Surrogate-model predictions

CuPd(110) coating on B-terminated AlB₂(0001) (aluminium diboride structure) by ML-estimated r2SCAN+rVV10 (remark: this method has passed no lab check, and failed one on pairs that react) => work of separation 3.29 J/m²
Ge₂Sb₂Te₅(0001) on a BaTe(100) substrate by ML-estimated r2SCAN+rVV10 => work of separation 0.34 J/m²
Ti₂AlN(101̄0) on a TiO₂(110) [P4₂/mnm] substrate by ML-estimated r2SCAN+rVV10 (remark: this method failed a lab check: work of separation) => work of separation 1.83 J/m²
NiB(111) on a LaRh(001) substrate by ML-estimated r2SCAN+rVV10 => work of separation 2.74 J/m²
Bi₄Se₃(0001) on a Li₃P(101̄0) substrate by ML-estimated r2SCAN+rVV10 (remark: this method failed a lab check: work of separation) => work of separation 0.41 J/m²
Sc₂C(0001) on a MoSi₂(101) substrate by ML-estimated r2SCAN+rVV10 => work of separation 3.48 J/m²
CrB₄(101) on a Cu₃NbSe₄(110) substrate by ML-estimated r2SCAN+rVV10 (remark: this method failed a lab check: work of separation) => work of separation 1.18 J/m²
Nb₂C(100) on a 4H SiC(101̄0) substrate by ML-estimated r2SCAN+rVV10 (remark: this method failed a lab check: work of separation) => work of separation 3.89 J/m²
Ce(111) coating on N-terminated Ta₂N(1̄21̄1) (ε-Fe2N structure) by ML-estimated r2SCAN+rVV10 (remark: this method has passed no lab check, and failed one on pairs that react) => work of separation 3.28 J/m²
AuZn(111) on a hexagonal BN(0001) substrate by ML-estimated r2SCAN+rVV10 (remark: this method failed a lab check: work of separation) => work of separation 0.45 J/m²
Bi(011̄5) on a SrNb₄O₆(001) substrate by ML-estimated r2SCAN+rVV10 => work of separation 0.79 J/m²
RuAl(110) coating on Ni₂Si(210) (Co2Si structure) by ML-estimated r2SCAN+rVV10 (remark: this method has passed no lab check, and failed one on pairs that react) => work of separation 4.13 J/m²